Crystal & Symmetry & Case & Functional & E_surf [J/m2] \\
\hline
La2Gd2Bi2O9 & P-1 & (010) surface & ML-r²SCAN & 0.61 \\